Estimated by a model fitted to DFT

Sn on Zn's site next to interstitial Be in wurtzite ZnO was studied in surrogate HSE06, where its complex binding energy for total charge +4 equals -1.81 eV. The Hf_In-N_i pair in bixbyite In2O3 was studied in surrogate HSE06, where its defect-pair binding energy for Hf_In(+1) + N_i(+2) → Hf_In–N_i(+3) equals -0.61 eV.